Estimated by a model fitted to DFT

Task: estimate the estimated HSE06 result for a Sc_Hf substitution beside As replacing an O atom in monoclinic HfO2.
Answer: pair binding energy (As_O(+5) + Sc_Hf(-1) → As_O–Sc_Hf(+4)) 1.86 eV

Q: What does ML-predicted HSE06 give for interstitial O directly beside interstitial C in diamond?
A: The binding energy of the complex formed via C_i(0) + O_i(-2) → C_i–O_i(-2) is 2.99 eV.

Task: estimate the surrogate HSE06 result for substitutional Sc on the Si site with substitutional Fe on the Si site as its nearest neighbour in quartz (SiO2) [P3221].
Answer: charge-neutral pair binding energy 1.08 eV

Task: estimate the estimated HSE06 result for Li at a Zn site next to a H_i interstitial in zinc-blende ZnS.
Answer: binding energy evaluated at the conduction band's bottom -0.31 eV

Q: What does surrogate HSE06 give for As on Hf's site next to interstitial K in hafnon (HfSiO4)?
A: The energy gain upon As_Hf(+1) + K_i(+1) → As_Hf–K_i(+2) is 0.23 eV.

Q: What does ML-estimated HSE06 give for the 1NN complex of the O_Te substitutional defect with the Mo-on-Zn substitution in ZnTe [F-43m]?
A: The binding energy when E_F lies at the conduction band's bottom is 0.38 eV.

Q: What does ML-predicted HSE06 give for Ca on In's site next to interstitial O in bixbyite In2O3?
A: The stabilization energy of the pair in Ca_In(-1) + O_i(+1) → Ca_In–O_i(0) is 1.09 eV.

Task: estimate the ML-HSE06 result for Ca on Zr's site next to interstitial Cu in monoclinic ZrO2 [P21/c].
Answer: binding energy (positive if they attract) (Ca_Zr(-2) + Cu_i(+2) → Ca_Zr–Cu_i(0)) 1.2 eV

Q: What does ML-HSE06 give for an interstitial Co atom in the first coordination shell of one In atom in place of a host Si atom in 4H-SiC?
A: The binding energy with pair and constituents neutral is 2.88 eV.

Q: What does ML-predicted HSE06 give for one Ge atom in place of a host Zr atom directly beside Fe on the Zr sublattice in HfZrO4 [Pc] (an ordered alloy)?
A: The binding energy (positive if they attract) (Fe_Zr(-1) + Ge_Zr(0) → Fe_Zr–Ge_Zr(-1)) is 0.13 eV.

Q: What does estimated HSE06 give for a complex of Cl at a N site and an extra, interstitial C atom in wurtzite AlN [P63mc]?
A: The binding energy (attraction positive) for Cl_N(0) + C_i(-2) → Cl_N–C_i(-2) is 1.73 eV.

Task: estimate the estimated HSE06 result for a Cl_i interstitial beside Ti at a Ga site in GaSb-I.
Answer: pair binding energy at total charge 0 0.53 eV

Task: estimate the surrogate HSE06 result for the first-neighbour pair formed by the Cu_i defect and Ge on the Ga sublattice in wurtzite GaN.
Answer: charge-conserving binding energy for Ge_Ga(+1) + Cu_i(+1) → Ge_Ga–Cu_i(+2) -0.41 eV

Q: What does estimated HSE06 give for a Cl interstitial beside interstitial Cl in bulk hexagonal BN?
A: The binding energy associated with Cl_i(-1) + Cl_i(-1) → Cl_i–Cl_i(-2) is 0.18 eV.

Task: estimate the ML-predicted HSE06 result for the Mn_i defect in the first coordination shell of substitutional Ge on the Si site in diamond cubic Si [Fd-3m].
Answer: association energy for Ge_Si(0) + Mn_i(+2) → Ge_Si–Mn_i(+2) -0.01 eV

Q: What does surrogate HSE06 give for La occupying one Ga site and Zr occupying one Ga site on neighbouring sites in zinc-blende GaP?
A: The complex binding energy for total charge -1 is 0.11 eV.